Estimated by a model fitted to DFT

## hafnon (hafnium(IV) silicate), Si-site Ni complexed with the H interstitial (Ni$_{Si}$–H$_{i}$)
ML-predicted DFT-HSE06 results
binding energy E$_{b}$ (energy released on pairing) for Ni$_{Si}^{2-}$ + H$_{i}^{1-}$ → (Ni$_{Si}$-H$_{i}$)$^{3-}$: -0.15 eV

## hexagonal BN, complex of O replacing N and Zn replacing B
surrogate DFT-HSE06 results
binding energy E$_{b}$ (energy released on pairing) for Fermi level in the middle of the gap: 2.79 eV

## HfZrO$_{4}$ (hafnium zirconate) (Pc), Hf-site As complexed with O-site P (AsHf–PO), compositionally ordered alloy
ML-predicted DFT-HSE06 results
binding energy E$_{b}$ (energy released on pairing) for As$_{Hf}^{1+}$ + P$_{O}^{1-}$ → (As$_{Hf}$-P$_{O}$)$^{0}$: 1.93 eV

## GaAs (gallium monoarsenide), As-site S complexed with the Mn interstitial (S$_{As}$–Mn$_{i}$)
ML-predicted DFT-HSE06 results
binding energy E$_{b}$ (energy released on pairing) for neutral defects: 0.3 eV

## AlN (aluminium nitride), N-site Cl complexed with Al-site Y (ClN–YAl)
ML-DFT-HSE06 results
binding energy E$_{b}$ (energy released on pairing) for neutral defects: 0.4 eV

## β-trisilicon tetranitride, Si-site Ga complexed with Si-site Y (GaSi–YSi)
estimated DFT-HSE06 results
binding energy E$_{b}$ (energy released on pairing) for Ga$_{Si}^{1-}$ + Y$_{Si}^{1-}$ → (Ga$_{Si}$-Y$_{Si}$)$^{2-}$: -0.72 eV

## m-zirconium(IV) oxide, Zr-site Al complexed with the Co interstitial (Al$_{Zr}$–Co$_{i}$)
ML-estimated DFT-HSE06 results
binding energy E$_{b}$ (energy released on pairing) for neutral defects: 3.92 eV

## monoclinic HfO2 (P21/c), Ni on Hf's site next to interstitial Hf
ML-predicted DFT-HSE06 results
binding energy E$_{b}$ (energy released on pairing) for Ni$_{Hf}^{3-}$ + Hf$_{i}^{0}$ → (Ni$_{Hf}$-Hf$_{i}$)$^{3-}$: 2.16 eV

## CuAu-I ordered InGaAs$_{2}$ (P-4m2), In-site La complexed with In-site Sn (LaIn–SnIn), compositionally ordered alloy
ML-predicted DFT-HSE06 results
binding energy E$_{b}$ (energy released on pairing) for La$_{In}^{0}$ + Sn$_{In}^{1+}$ → (La$_{In}$-Sn$_{In}$)$^{1+}$: 0.01 eV

## rutile tin(IV) oxide (P4$_{2}$/mnm), Sn-site Ge complexed with Sn-site Mo (GeSn–MoSn)
ML-estimated DFT-HSE06 results
binding energy E$_{b}$ (energy released on pairing) for neutral defects: -0.02 eV

## β-gallium sesquioxide (C2/m), O-site N complexed with Ga-site Ta (NO–TaGa)
ML-estimated DFT-HSE06 results
binding energy E$_{b}$ (energy released on pairing) for N$_{O}^{1-}$ + Ta$_{Ga}^{2+}$ → (N$_{O}$-Ta$_{Ga}$)$^{1+}$: 1.27 eV

## α-tin(II) oxide, Sn-site Na complexed with Sn-site Sr (NaSn–SrSn)
estimated DFT-HSE06 results
binding energy E$_{b}$ (energy released on pairing) for neutral defects: 0.16 eV

## fluorite calcium difluoride, Ca-site Ta complexed with a Ca vacancy defect (TaCa–VCa)
ML-estimated DFT-HSE06 results
binding energy E$_{b}$ (energy released on pairing) for Ta$_{Ca}^{1-}$ + Vac$_{Ca}^{2-}$ → (Ta$_{Ca}$-Vac$_{Ca}$)$^{3-}$: -0.42 eV

## anatase titanium(IV) oxide, Ti-site Mg complexed with the Ni interstitial (Mg$_{Ti}$–Ni$_{i}$)
ML-DFT-HSE06 results
binding energy E$_{b}$ (energy released on pairing) for neutral defects: 4.22 eV

## GaSb (gallium(III) antimonide), Sb-site Si complexed with Ga-site W (SiSb–WGa)
ML-estimated DFT-HSE06 results
binding energy E$_{b}$ (energy released on pairing) for Fermi level at the conduction band minimum: 0.1 eV

## CdTe (cadmium(II) telluride), Cd-site Zr complexed with the H interstitial (Zr$_{Cd}$–H$_{i}$)
surrogate DFT-HSE06 results
binding energy E$_{b}$ (energy released on pairing) for Zr$_{Cd}^{2+}$ + H$_{i}^{1+}$ → (Zr$_{Cd}$-H$_{i}$)$^{3+}$: -0.48 eV

## C (Fd-3m), Sc on C's site next to interstitial Mn
estimated DFT-HSE06 results
binding energy E$_{b}$ (energy released on pairing) for neutral defects: 5.01 eV

## tetragonal strontium titanium trioxide (I4/mcm), Ti-site Sb complexed with Ti-site Sc (SbTi–ScTi)
ML-DFT-HSE06 results
binding energy E$_{b}$ (energy released on pairing) for Fermi level at the host's own trapped hole's level: -0.11 eV

## low quartz (silicon(IV) oxide), Si-site Be complexed with O-site N (BeSi–NO)
ML-estimated DFT-HSE06 results
binding energy E$_{b}$ (energy released on pairing) for Fermi level in the middle of the gap: 0.71 eV

## ZnTe (zinc telluride), Zn-site Nb complexed with the H interstitial (Nb$_{Zn}$–H$_{i}$)
ML-predicted DFT-HSE06 results
binding energy E$_{b}$ (energy released on pairing) for Nb$_{Zn}^{1+}$ + H$_{i}^{1+}$ → (Nb$_{Zn}$-H$_{i}$)$^{2+}$: -0.12 eV

## α-Al2O3 (R-3c), vacancy of O next to interstitial Ni
surrogate DFT-HSE06 results
binding energy E$_{b}$ (energy released on pairing) for Fermi level at the conduction band minimum: 2.43 eV

## zinc-blende InP (F-43m), C on In's site next to O on P's site
ML-predicted DFT-HSE06 results
binding energy E$_{b}$ (energy released on pairing) for neutral defects: 1.63 eV

## Ge (germanium), P on a lattice site complexed with the C interstitial (P$_{Ge}$–C$_{i}$)
ML-estimated DFT-HSE06 results
binding energy E$_{b}$ (energy released on pairing) for P$_{Ge}^{1+}$ + C$_{i}^{1-}$ + e⁻ → (P$_{Ge}$-C$_{i}$)$^{1-}$: 1 eV

## Cu$_{2}$O (red copper oxide) (Pn-3m), Cu-site Sb complexed with the F interstitial (Sb$_{Cu}$–F$_{i}$)
surrogate DFT-HSE06 results
binding energy E$_{b}$ (energy released on pairing) for Sb$_{Cu}^{0}$ + F$_{i}^{1-}$ → (Sb$_{Cu}$-F$_{i}$)$^{1-}$: 0.35 eV